# Approximate values from a learned model for materials that may not exist (not calculations)

Calculations on tetragonal RuCuPdSi₂ in I4̄m2 with ML-DFT (r2SCAN) yield an interband ε2 at 0.75 eV of 28. With ML-r²SCAN+rVV10, we obtain for monoclinic Rb₃GaS₃ in P2₁/c (at 300 kelvin) a frequency at 90% cumulative lattice thermal conductivity of 97 cm-1. Calculations on Li7Nb7WO24 in R3 with ML-r²SCAN shifted to the HSE06 gap yield a direct-transition absorption onset at α = 1 × 10⁴ cm⁻¹ of 4.9 eV. Calculations on Hf3Co in Pm-3n with ML-DFT (r2SCAN) yield a F_vib(600 K) of -218 meV atom⁻¹.